- Ca3Al8ZnAs6Au2 (P-4m2, no. 115): ML-r2SCAN meta-GGA volume-specific absorption cross-section σ_abs/V of a small sphere in H₂O (700–1350 nm) 6.63 μm²/μm³